Surrogate-model predictions

Q: What does estimated r²SCAN+rVV10 give for a cubic Mo (111)/orthorhombic CaTiO3 (010) stack (remark: this method failed a lab check: work of separation)?
A: The work of separation is 2.41 J/m².

Q: What does estimated r²SCAN+rVV10 give for a cubic YIr2 (100)/cubic TbHg (100) stack?
A: The work of separation is 4.11 J/m².

Task: estimate the estimated r²SCAN+rVV10 result for Fd-3m Si(100) on Cmcm La3TaO7(100).
Answer: work of separation 1.43 J/m²

Q: What does estimated r²SCAN+rVV10 give for C2/m CuAl(11-2) on Pnma GeS(100) (remark: this method failed a lab check: work of separation)?
A: The work of separation is 0.97 J/m².

Task: estimate the estimated r²SCAN+rVV10 result for a cubic Co2MnSi (110)/orthorhombic RuSb2 (110) stack (remark: this method failed a lab check: work of separation).
Answer: work of separation 2 J/m²

Task: estimate the estimated r²SCAN+rVV10 result for a tetragonal Nb4O5 (100)/cubic ZrRu (100) stack.
Answer: work of separation 4.37 J/m²

Task: estimate the estimated r²SCAN+rVV10 result for a tetragonal CuAu (101)/rhombohedral NaHoS2 (10-14) stack (remark: this method failed a lab check: work of separation).
Answer: work of separation 0.99 J/m²

Q: What does estimated r²SCAN+rVV10 give for an orthorhombic Pt3Ge2 (100)/hexagonal MgTe (10-10) stack (remark: this method failed a lab check: work of separation)?
A: The work of separation is 1.31 J/m².

Q: What does estimated r²SCAN+rVV10 give for In(101) on RhSi(001) (FeSi structure) (remark: this method has passed no lab check, and failed one on pairs that react)?
A: The work of separation is 1.73 J/m².

Q: What does estimated r²SCAN+rVV10 give for the CuZn (110)/N-ended TaN (10−12) (tungsten carbide structure) interface (remark: this method has passed no lab check, and failed one on pairs that react)?
A: The work of separation is 1.76 J/m².

Q: What does estimated r²SCAN+rVV10 give for the Ag (111)/SiO2 (100) (rutile structure) interface (remark: this method failed a lab check: a work of adhesion's change between two substrates)?
A: The work of separation is 0.45 J/m².

Q: What does estimated r²SCAN+rVV10 give for a cubic TiRe (110)/cubic ZnS (110) stack (remark: this method failed a lab check: work of separation)?
A: The work of separation is 2.61 J/m².